Estimates from a network trained on simulations for possibly hypothetical materials:

Pt₃Sn (111) bonded to Ca-terminated CaSnO₃ (010) (orthorhombic perovskite structure) was studied in ML-r2SCAN+rVV10 with HSE06 band edges, where its n-type barrier height equals 1.09 eV. Within ML-r2SCAN+rVV10 with HSE06 band edges, Co (0001) bonded to Mg₂SiO₄ (100) (olivine structure) is found to have an n-type barrier height of 3.48 eV. Within ML-r2SCAN+rVV10 with HSE06 band edges, Pt (111) bonded to CaTiO₃ (100) (orthorhombic perovskite structure) is found to have an n-type barrier height of 0.74 eV. Au (001) bonded to TiO2-terminated SrTiO₃ (001) (cubic perovskite structure) was studied in ML-r2SCAN+rVV10 with HSE06 band edges, where its n-type barrier height equals 0.68 eV. Co(0001) on Ta2O5(110) (B-type pentoxide structure) was studied in ML-r2SCAN+rVV10 with HSE06 band edges, where its n-type barrier height equals 1.75 eV. K (110) bonded to GeO₂ (100) (rutile structure) was studied in ML-r2SCAN+rVV10 with HSE06 band edges, where its n-type barrier height equals -0.43 eV. Within ML-r2SCAN+rVV10 with HSE06 band edges, Na (110) bonded to Ga₂O₃ (100) (β-gallia structure) is found to have an n-type barrier height of -0.23 eV. TiN (001) bonded to YF₃ (001) (β-YF3 structure) was studied in ML-r2SCAN+rVV10 with HSE06 band edges, where its n-type barrier height equals 2.89 eV. Within ML-r2SCAN+rVV10 with HSE06 band edges, Sn (100) bonded to C (111) (diamond structure) is found to have an n-type barrier height of 3.90 eV. Cu (111) bonded to Si₃N₄ (0001) (α-silicon nitride structure) was studied in ML-r2SCAN+rVV10 with HSE06 band edges, where its n-type barrier height equals 3.98 eV. Al (111) bonded to Pb-terminated PbTiO₃ (100) (tetragonal perovskite structure) was studied in ML-r2SCAN+rVV10 with HSE06 band edges, where its n-type barrier height equals 0.82 eV. Within ML-r2SCAN+rVV10 with HSE06 band edges, Pt(001) on MgO(110) (rock salt structure) is found to have an n-type barrier height of 3.63 eV. Within ML-r2SCAN+rVV10 with HSE06 band edges, Rh (001) bonded to ZrO₂ (210) (polar orthorhombic hafnia structure) is found to have an n-type barrier height of 2.47 eV. Within ML-r2SCAN+rVV10 with HSE06 band edges, Ta (110) bonded to WO₃ (001) (monoclinic tungsten trioxide structure) is found to have an n-type barrier height of -0.04 eV. Within ML-r2SCAN+rVV10 with HSE06 band edges, Cd (0001) bonded to ZrO₂ (111) (baddeleyite structure) is found to have an n-type barrier height of 0.98 eV. Al (111) bonded to SiO₂ (100) (rutile structure) was studied in ML-r2SCAN+rVV10 with HSE06 band edges, where its n-type barrier height equals 2.10 eV.